Machine-learning estimates, not calculations

{"formula": "Fe(110) on PdSi(111) (MnP structure)", "xc": "ML-estimated r2SCAN+rVV10", "remark": "this method has passed no lab check, and failed one on pairs that react", "ideal work of separation (W_sep) [J/m²]": 3.7}
{"formula": "cubic LaPd3(111)/orthorhombic Ni2Ge(001)", "xc": "ML-estimated r2SCAN+rVV10", "separation work [J/m²]": 3}
{"formula": "Al(111)/rutile-type GeO2(100) stack", "xc": "ML-estimated r2SCAN+rVV10", "remark": "this method failed a lab check: a work of adhesion's change between two substrates", "ideal work of separation (W_sep) [J/m²]": 1.49}
{"formula": "cubic ScPd3(111)/SiO2(101) [I-42d]", "xc": "ML-estimated r2SCAN+rVV10", "remark": "this method failed a lab check: work of separation", "separation work [J/m²]": 2.35}